Learned estimates of DFT results for known or invented materials.

We ran ML-HSE06 on amorphous Ge41Si11Se27Te21 (remark: a learned potential made the glass) and found that its estimated band gap Eg excluding band-tail states is 1.59 eV.